Estimated by a model fitted to DFT

estimated HSE06 predicts that Au on Si's site next to Au on Si's site in diamond cubic Si (Fd-3m) has a pairing energy ((Au_Si–Au_Si)⁺¹ formed from Au_Si⁰ + Au_Si⁺¹, isolated defects minus complex) of 1.45 eV.
ML-estimated HSE06 predicts that C on O's site next to Sc on Al's site in alpha-Al2O3 (R-3c) has a pairing energy ((C_O–Sc_Al)⁺³ formed from C_O⁺³ + Sc_Al⁰, isolated defects minus complex) of 0.42 eV.